Throughout this document, values are a machine-learned model's estimates of what the named functional would produce, not calculations or measurements. Some random noise has been added.

In this work, the relaxed work of adhesion for CrB-type TaB(111) coated with La(111), with N at a coverage of 1.71 ML at the boundary (remark: not checked against measurements) at the ML-estimated r2SCAN level is 2.49 J/m2.
If you need the relaxed separation work (lower of the values for leaving the impurity on the film or on the substrate) for a film of V(110) on V-ended cubic perovskite-type SrVO3(001) with 1.4e15 B atoms per square centimetre at the interface (remark: this method has passed no lab check, and failed one on pairs that react), ML-estimated r2SCAN+rVV10 gives about 2.2 J/m2.
Within the ML-estimated r2SCAN approximation, the work of separation for the W(110)-on-polar orthorhombic hafnia-type ZrO2(110) interface carrying 8.1 atoms/nm² of O (remark: not checked against measurements) takes the value about 1.20 J/m2.
Note that the ML-estimated r2SCAN+rVV10 work of separation after relaxation for a layer of V(110) on a substrate of LaAlO3(11-20) (rhombohedral perovskite structure) with 2/3 ML of O sandwiched between them (remark: this method failed a lab check: a work of adhesion's change between two substrates) is 2.0 J/m².
In ML-estimated r2SCAN+rVV10, the relaxed interfacial work of separation associated with the interface between Cu3Au(111) and AlF3(10-10) (rhombohedral trifluoride structure) containing 2.5 atoms of F per square nanometre (remark: this method failed a lab check: a work of adhesion's change between two substrates) is 0.76 J/m2.
For AgMg(110) deposited over S at a coverage of 1 ML on MoB2(10-14) (rhombohedral MoB2 structure) (remark: this method has passed no lab check, and failed one on pairs that react), the relaxed film-substrate work of separation at the ML-estimated r2SCAN+rVV10 level of theory is 1.6 J/m2.
The ML-estimated r2SCAN value of the relaxed adhesion energy (work per area to split the interface, minimized over which surface keeps the impurity) for Ti-ended aluminium diboride-type TiB2(0001) coated with Mo(110), with a sheet density of 1.2e15 C atoms per cm² at the boundary (remark: not checked against measurements) is 6.7 J/m².
We report the ML-estimated r2SCAN+rVV10 work of adhesion (energy per area to part the interface into relaxed surfaces, leaving the impurity where the energy is lower) for CuPd(110)/Sr-ended cubic perovskite-type SrVO3(001) with 1.2e15 Cl atoms per square centimetre between film and substrate (remark: this method has passed no lab check, and failed one on pairs that react) as 1.37 J/m2.
Checked the ML-estimated r2SCAN interfacial work of separation (both surfaces relaxed, impurity retained by the one that binds it more strongly) for the Co(0001)/SrO-ended SrTiO3(001) (cubic perovskite structure) junction incorporating 4.0 atoms of S per square nanometre (remark: not checked against measurements) and got 0.4 J/m².
ML-estimated r2SCAN relaxed interfacial work of separation for TiN(001) on Mo2C(111) (ζ-Fe2N structure) with 11.6 Si atoms per square nanometre trapped beneath the film (remark: not checked against measurements): 0.7 J/m2.
Density functional theory with ML-estimated r2SCAN+rVV10 puts the work of separation (relaxed separated slabs minus the joined interface, per unit area, with the impurity on its preferred side) for Ni(111) on ilmenite-type ZnTiO3(0001) with 0.62 ML of F where the two meet (remark: this method failed a lab check: a work of adhesion's change between two substrates) at 0.7 J/m².
The table lists the ML-estimated r2SCAN separation energy per unit area (after relaxation, impurity kept on the side that minimizes the energy) for Nb(110) on orthorhombic perovskite-type LaScO3(010) with an amount of C equivalent to 0.89 ML trapped beneath the film (remark: not checked against measurements) as 1.81 J/m².
